| crystal | symmetry | functional | shear sound velocity [km/s] |
|---|---|---|---|
| As1 Ba1 Co1 | P-6m2 | ML-r²SCAN+rVV10 | 2.3 |
| Ca1 In2 Mg1 | P-1 | ML-DFT (r2SCAN) | 2.2 |
| Au2 Er2 La1 Sn1 Ti1 | Cmcm | ML-DFT (r2SCAN) | 1.8 |
| Mg2CuAu4 | I4/mmm | ML-DFT (r2SCAN) | 1.6 |